* P63/mmc Ti2AlC(0001) on Fm-3m Ag(110): ML-r2SCAN+rVV10 V$_{CPD}$ 0.5 eV
* CuCa$_{4}$ [I4/m]: ML-DFT (r2SCAN) average elastic wave velocity v$_{m}$ 2.5 km/s
* ReMoTaS$_{6}$ [P1]: ML-r2SCAN+rVV10 mean atomic volume 19 Å3/atom
* Ga$_{4}$Co$_{3}$Li [Pmmm]: ML-DFT (r2SCAN) stiffness matrix element C$_{11}$ 200 GPa